Machine-learning estimates, not calculations

Fd-3m MgSc₂S₄ (100) on I4₁/a SrMoO₄ (001) / surrogate r²SCAN+rVV10 / work of separation W_sep 0.8 J m⁻²